# Machine-learning estimates for materials that may not exist

ML-r²SCAN+U run on PdP2O6 (31-1) (#15) finished: ionization energy = 7.42 eV